Estimates from a network trained on simulations.

[ML-PBEsol+U] Ba4RhO7 [C2/m]: electronic contribution to the dielectric constant = 8
[ML-HSE06, on the structure from r²SCAN+U+rVV10] CrKNa2O4 [I222]: electronic contribution to the dielectric constant = 2.7
[ML-r²SCAN and HSE06] Ba3ZnNb32O56 [Pm]: electronic contribution to the dielectric constant = 8
[ML-HSE06] Ba2MgTeO6 [P-3m1]: electronic contribution to the dielectric constant = 3.5
[ML-r2SCAN] LiAlGeS4 [I-4]: electronic contribution to the dielectric constant = 4.5
[ML-HSE06] KMnO8Sn3 [Cm]: electronic contribution to the dielectric constant = 3.6
[ML-HSE06] AgInMn2S4 [I-42m]: electronic contribution to the dielectric constant = 5.4
[ML-HSE06] Al2O5Si [Pnma]: electronic contribution to the dielectric constant = 2.7
[ML-HSE06] O4PPr [I41/amd]: electronic contribution to the dielectric constant = 3.0
[ML-r²SCAN and HSE06] In2O5Pb [Pnma]: electronic contribution to the dielectric constant = 5.1
[ML-r2SCAN] Hg3Ge3S2F31 [R32]: electronic contribution to the dielectric constant = 2.3
[ML-HSE06] N3WY [Cc]: electronic contribution to the dielectric constant = 6.9